| Formula | Theory | Free energy of solute segregation to grain boundaries [eV] |
|---|---|---|
| Zr solute in Al at 400 K | ML-r²SCAN | -0.5 |